hexagonal PtSn(10-10) with a hexagonal YCu5(10-10) overlayer, coincidence cell 2 by ML-r²SCAN+rVV10 (remark: this method failed a lab check) => interfacial work of separation 2.59 J m-2
cubic TlBr(110) with a rhombohedral InF3(0001) overlayer by ML-r²SCAN+rVV10 (remark: this method failed a lab check) => interfacial work of separation 0.60 J m-2